Neither calculated nor measured, every value below is a machine-learned model's estimate of what the named method would find. Some random noise has been added.

For the binding energy Eb (energy released on pairing) for neutral pair from neutral constituents for a pair made of a Ga dopant on a B site and a vanadium dopant on a B site in BN (boron nitride) (F-43m), the surrogate HSE06 value is about 0.60 eV.
Modelling a pair made of the O vacancy and Fe at an interstitial site (V_O–Fe_i) in zircon-type ZrSiO4 with surrogate HSE06, one finds that the E_b for neutral pair from neutral constituents (> 0 is attractive) is 2.6 eV.
In the surrogate HSE06 description of lanthanum on the Mo sublattice directly beside an adsorbed platinum atom in 1L-MoS2, the defect binding energy (pair and separate parts all uncharged, positive means bound) is 2.4 eV.
Result for the Te–Ag complex (Te_C–Ag_Si) in 4H-SiC, surrogate HSE06 level, pairing energy (positive if bound) for neutral pair from neutral constituents: 3.8 eV.
What does surrogate HSE06 give for the association energy for neutral defects (positive means attraction) of germanium on the zinc site complexed with the platinum interstitial (Ge_Zn–Ptᵢ) in zinc-blende ZnS (#216)? 2.3 eV.
In surrogate HSE06, the pairing energy (neutral defects, positive means attraction) associated with a Ga-site vacancy paired with substitutional Bi on the In site in InGaZnO4 (P2/m, monoclinic, atomically ordered alloy) is 3.5 eV.
The association energy (neutral defects, positive means attraction) obtained with surrogate HSE06 for Sb on C's site next to interstitial B in 3C-SiC (F-43m) is -0.3 eV.
The entry for a pair made of a nitrogen vacancy and a substitutional chromium impurity at the boron site in h-boron nitride (P6<sub>3</sub>/mmc) records the surrogate HSE06 binding energy of the complex for neutral pair from neutral constituents (positive = bound) as 3.5 eV.
For a system consisting of a nearest-neighbor Ru(Cd)–Bi(Te) pair in zinc-blende cadmium telluride, the surrogate HSE06 pair binding energy (neutral pair from neutral constituents, positive = bound) is 1.6 eV.
With surrogate HSE06, the binding energy for neutral pair from neutral constituents (positive = bound) for a B_{W}-Hf_{W} pair in 2H-WSe2 is 0.43 eV.
Estimated binding energy for neutral defects (energy released on pairing) for Ba_Y–W_Y in cubic yttria (No. 206) (surrogate HSE06): 1.9 eV.
Entry for tantalum replacing boron complexed with oxygen replacing nitrogen in h-BN: surrogate HSE06 E_bind for neutral defects (energy cost of separating the pair) = 1.8 eV.
The binding energy (positive if they attract) (between neutral defects) obtained with surrogate HSE06 for zinc at an interstitial site paired with a strontium atom occupying a titanium lattice site in anatase TiO₂ is 4.2 eV.
The predicted complex binding energy (sum of the two neutral formation energies minus that of the neutral pair) for a single gallium atom replacing W and the platinum adatom side by side in 1L-WSe2, using surrogate HSE06, is 3.1 eV.
The E_bind for neutral defects (positive if bound) for a Br substitutional on F neighboring the Ca vacancy (BrF–VCa) in cubic calcium difluoride, according to surrogate HSE06, is about 3.1 eV.
